Machine-learning estimates for materials that may not exist (not calculations).

ML-DFT (r2SCAN) run on HoWSe4Cl (C2/m) finished: vibrational free energy F_vib at T = 1000 K = -449 meV per atom